Sc₂MoO₅ in P1̄, #2 by ML-r2SCAN => net spin moment 0.00 μB per atom
Zn₃NdRu₂O₉ in P6₃/mmc, #194, neutral V_Nd, Nd-rich growth conditions by ML-r2SCAN => unrelaxed E_form 12 eV
Cr₂Mn₂₁C₆ in P1, #1 by ML-PBEsol => ρ_calc 8.1 g/cc
Au₅V₅Si₂ in R3̄m, #166 by ML-r2SCAN => ratio of absorption cross-section to particle volume for a small sphere suspended in water at wavelengths of 700 to 1350 nm 4.3 μm²/μm³
Ti₃RhIr₂Al₃ in P6̄2m, #189 by ML-r2SCAN => elastic stiffness C13 130 GPa
RbKCd2As2 in P-3m1 by ML-r2SCAN+rVV10 => electron DOS mass mde 0.08 m0
Al₁₄W₂O₂₂F₂₉ in P6̄m2, #187 by ML-r2SCAN+U+rVV10 shifted to the HSE06 gap => constringence 43
Mg₉Al₂P₈ in Cc, #9 by ML-r2SCAN and r2SCAN+rVV10 => ionic permittivity 9